Learned estimates of DFT results for real and hypothetical materials (not simulated directly).

Calculations on an InAlP (In content 56.25%)/In0.5Al0.375Ga0.125As heterostructure, pseudomorphic on InP(001) with ML-HSE06 + SOC (remark: this method failed a lab check) yield a hole barrier from the first layer into the second of -0.33 eV.
With ML-HSE06 + SOC, we obtain for a zinc telluride/In0.1875Al0.0625Ga0.75As0.25P0.75 heterostructure, pseudomorphic on GaAs(110) (remark: this method failed a lab check) a hole barrier from the first layer into the second of 0.65 eV.